Neural-network predictions for materials that may not exist (not first-principles results).

ML-r²SCAN+rVV10 with HSE06 band edges run on cubic Li2Se(110)/cubic BP(110) stack finished: valence offset (film less substrate) = -1.63 eV
ML-r²SCAN+rVV10 with HSE06 band edges run on β-TeO3(01-12)/cubic Si(111) stack finished: valence offset (film less substrate) = -2.54 eV
ML-r²SCAN+rVV10 with HSE06 band edges run on cubic BaF2(111)/cubic BaS(100) stack finished: valence offset (film less substrate) = -4.20 eV
ML-r²SCAN+rVV10 with HSE06 band edges run on cubic PbS(100)/perovskite GdScO3(100) stack (remark: 4f levels left out) finished: valence offset (film less substrate) = 2.62 eV
ML-r²SCAN+rVV10 with HSE06 band edges run on cubic Lu2O3(110)/cubic Ge(100) stack finished: valence offset (film less substrate) = -3.56 eV
ML-r²SCAN+rVV10 with HSE06 band edges run on Ibam SiS2(100) on I-42d CuInSe2(101) finished: valence offset (film less substrate) = -1.52 eV
ML-r²SCAN+rVV10 with HSE06 band edges run on orthorhombic LaYO3(100)/orthorhombic InPO4(112) stack finished: valence offset (film less substrate) = 0.86 eV
ML-r²SCAN+rVV10 with HSE06 band edges run on Pnma Sr3SiO(100) on Fd-3m Si(111), fit 4 finished: valence offset (film less substrate) = 0.59 eV
ML-r²SCAN+rVV10 with HSE06 band edges run on Fm-3m AgBr(100) on Fd-3m Si(110) finished: valence offset (film less substrate) = -0.79 eV
ML-r²SCAN+rVV10 with HSE06 band edges run on P-62m SrAs(10-10) on R-3m CuInO2(01-12), fit 2 finished: valence offset (film less substrate) = 1.12 eV
ML-r²SCAN+rVV10 with HSE06 band edges run on cubic Cu3TaSe4(110)/cubic Ba2MgWO6(110) stack finished: valence offset (film less substrate) = 2.40 eV
ML-r²SCAN+rVV10 with HSE06 band edges run on monoclinic ZrS3(001)/cubic La2O3(110) stack finished: valence offset (film less substrate) = -0.86 eV